| crystal | symmetry | case | functional | phonon thermal conductivity for a grain size of 100 nm [W/(m K)] |
|---|---|---|---|---|
| trigonal InFeSbO6 | P312 | temperature: 300 K | ML-r2SCAN+U | 5.4 |
| cubic Li3LuN2 | Ia-3 | temperature: 300 K | ML-r2SCAN meta-GGA | 2.73 |
| orthorhombic SrB4Se7 | Pmn2_1 | temperature: 300 K | ML-r2SCAN meta-GGA | 1.75 |
| tetragonal CuBe2GaSe4 | I-42m | temperature: 300 K | ML-r2SCAN meta-GGA | 6.9 |